Neural-network predictions for materials that may not exist:

VCoGa2 (I4/mmm) was studied in ML-r2SCAN meta-GGA, where its volume equals 13 Å³ per atom.
Be6V2P3PtRh9 (Pnnm) was studied in ML-GGA-PBEsol, where its net moment equals 0.00 μB per atom.
RbSmCdSe3 (Cmcm) was studied in ML-r²SCAN+rVV10 and r²SCAN, where its total infrared intensity equals 990 km/mol.
a TiSe2(0001)/tetragonal GeO2(100) Schottky contact was studied in ML-r²SCAN+rVV10 with HSE06 band edges (remark: this method failed a lab check), where its hole barrier equals 3.6 eV.
Pd3SnSb (C2/m) was studied in ML-r2SCAN meta-GGA, where its states at Fermi level with spin-orbit coupling equals 0.34 per eV per atom.
Within ML-r2SCAN meta-GGA, NbNi3 intermetallic (No. 187) is found to have a net moment of 0.00 μB per atom.
cesium lithium copper chloride (CsLiCu2Cl4) (No. 23) was studied in ML-r²SCAN+rVV10 shifted to the HSE06 gap, where its refractive index at 589 nm (along c) equals 1.7.
Within ML-r2SCAN meta-GGA, LaS5H9O8N2 (No. 5) is found to have a gap slope with pressure of 38 meV/GPa.